Machine-learning estimates, not calculations

ML-r2SCAN predicts that P_O–V_O pair in the +1 charge state in monoclinic HfO2 has a migration barrier of 2.5 eV.
surrogate HSE06 predicts that migration of interstitial Cr in Al2O3 (R-3c) (corundum, charge +1) has an activation energy for migration of 3.17 eV.